Rough figures, taken from calculations and perturbed at random.

If you need the pairing energy (neutral defects, positive = bound) for the Nb–H complex (Nb_W–H_i) in tungstenite (WS2) (P6_3/mmc), approximate HSE gives about 1.96 eV.
For the C–Ta complex (C_S–Ta_W) in tungstenite (WS2) (P6_3/mmc), approximate HSE gives the pairing energy (neutral defects, positive = bound) as -0.31 eV.
Result for Cu_i diffusion in MoS2 (P6_3/mmc, bulk 2H, q=+1), approximate r²SCAN level, 2D migration barrier in the (0 0 1) plane: 0.7 eV.
As for the Ca–vacancy complex (Ca_La–V_O) in rhombohedral perovskite LaAlO3, the pairing energy (neutral defects, positive = bound) with approximate HSE comes out at 4.2 eV.
Density functional theory with approximate r²SCAN puts the activation energy of diffusion for diffusion of the Au_Cu-V_Cu complex in Cu (Fm-3m, fcc) at about 1.52 eV.
Modelling Ti migration by the interstitial mechanism in HfO2 (Pca21, polar orthorhombic, charge +4) with approximate r²SCAN, one finds that the migration barrier height along [0 0 1] is 2.56 eV.
The approximate r2SCAN+rVV10 functional places the work of separation W_sep for cubic HfW2(110)/trigonal Te(10-10) (remark: this method failed a lab check: work of separation) at 3.3 J m⁻².
Approximate r²SCAN lowest obtained energy ΔE_min at 3.75 Å defect spacing and charge +2, measured from the closest-pair configuration for the F–Nb complex (F_O–Nb_Zr) in baddeleyite (ZrO2): about -0.1 eV.
Approximate r²SCAN puts the E_seg,min for Ni dissolved in Co at 400 K at about -0.16 eV.
Our approximate r²SCAN estimate of the Gibbs energy of GB segregation for Mg dissolved in Au at 900 K is about -0.19 eV.
Using approximate r2SCAN+rVV10 with HSE06 band edges, we find that the barrier height for holes going from B to MgBe2N2 for rhombohedral B(10-11)/trigonal MgBe2N2(0001) is 2.36 eV.
The entry for Mn migration by the interstitial mechanism in GaAs (F-43m, zinc-blende, charge +1, unpaired electrons: 4) records the approximate r²SCAN ΔEm for 3D migration as about 0.5 eV.
The approximate HSE value of the pairing energy ((N_O-Y_Ge) (q = 0) from N_O (q = 0) + Y_Ge (q = 0), positive = bound) for the N–Y complex (N_O–Y_Ge) in hexagonal GeO2 (remark: N_O–Y_Ge can rearrange into a lower defect; Y_Ge can rearrange into a lower defect) is about 0.76 eV.
This section concerns Ga substituting for Si in atomic plane 3 of the interface between amorphous Ti0.62(Si,Ge)0.38 and Si0.5Ge0.5 (site 1, 4 Si nearest neighbours, sample 3), whose ΔSBH for electrons in approximate HSE06 + spin-orbit coupling is about 0.4 eV.
